Within ML-r²SCAN with HSE06 band edges, a Vac(Sn) center in orthorhombic CaSn2O5 (calcium tin oxide) (No. 63) (remark: further charges may be stable) is found to have a (+/0) CTL above the VBM of 1.35 eV.